Crystal  Space group  Method  Result
Ba6ZnH2O6  Cmce  ML-r²SCAN  estimated gap slope with log volume 1.24 eV
La3Rh2PtGa3  P-62m  ML-r²SCAN  least unscreened plasma energy over polarisations 2.87 eV
CsGaTeS  Cc  ML-HSE06  electronic polarisability 18.4 Å³ per formula unit
Ti5Cd2C3  R-3m  ML-r²SCAN  interband ε2 (0.5 eV) 44.9